# Learned estimates of DFT results

Formula	Symmetry	Case	Theory	Remark	Result
P6422 TaSi2(10-10) on Pnma CaSnO3(010)	-	-	ML-r2SCAN+rVV10 with HSE06 band edges	this method failed a lab check	electron barrier 0.7 eV
α-Pt₂Si (112)/wurtz-stannite AgCd₂GaS₄ (100)	-	-	ML-r2SCAN+rVV10 with HSE06 band edges	this method failed a lab check	electron barrier 0.8 eV
Ta2O5	P2/c	-	ML-r2SCAN+rVV10	-	estimated band gap 3.5 eV
BeRu	Cmme	(001) surface	ML-r²SCAN	-	surface energy 2.4 J/m2
Sc₂Ni₂Co₃	R3̄m, rhombohedral	-	ML-r²SCAN	-	bulk modulus 140 GPa
Sb₈O₈BrCl₃F₄	Pm, monoclinic	-	ML-r2SCAN+rVV10	-	mean electron effective mass 1.0 m_e
Mg₄Pd₂TiO₈	Immm, orthorhombic	-	ML-HSE	-	estimated band gap 1.8 eV
monolayer SnS on Cu(110)	-	-	ML-r2SCAN+rVV10 with HSE06 band edges	this method failed a lab check	electron barrier 0.7 eV
Cu₂CdSnSe₂S₂	C2, monoclinic	Fᵢ defect	an ML model of the study of a defect (r2SCAN, against HSE06's band edges)	further charges may be stable	defect's formation energy in mid-gap, under the growth that favours it 1.2 eV
Ca₅Mo	P3̄m1, trigonal	(0001) surface plane	ML-r²SCAN	-	work function 2.9 eV
monolayer WSSe (Se side down) on Rh(111)	-	-	ML-r2SCAN+rVV10 with HSE06 band edges	this method failed a lab check	electron barrier 1.1 eV
Mg2Sc4InGaFe4Ge4	P-6m2	-	ML-r²SCAN	-	bulk modulus 88 GPa